Properties predicted by machine learning for known or invented materials (not first-principles results)

crystal; symmetry; system; method; remark; result
Mg2Tl; P-62m, hexagonal; -; ML-DFT-r2SCAN; -; predicted bandgap 0.00 eV
amorphous W89H11 (at.%, density 2.298 g/cm³); -; -; ML-r2SCAN+rVV10; a learned potential made the glass; E_form 0.54 eV per atom
Nb36Al2Ga9Si12Sn3; Pmmm, orthorhombic; -; ML-DFT-r2SCAN; -; ħω_p 2.35 eV
amorphous (GeO2)0.726(Bi2O3)0.217(P2O5)0.057; -; -; ML-DFT-r2SCAN; a learned potential made the glass; dielectric constant κ (static) 12.4
amorphous Ge26Te10S64 (at.%); -; -; ML-r2SCAN with HSE06's shift; "a learned potential made the glass; this method failed a lab check"; predicted Tauc gap 1.89 eV
amorphous Mo oxide; -; -; ML-DFT-r2SCAN; a learned potential made the glass; dielectric constant κ (static) 13.8
Ti3GeO8; P-4m2; (112) surface; ML-DFT-r2SCAN; -; valence band maximum below the vacuum level 7.61 eV
AcHIBr; R3m, rhombohedral; -; ML-DFT-HSE06; -; predicted bandgap 4.70 eV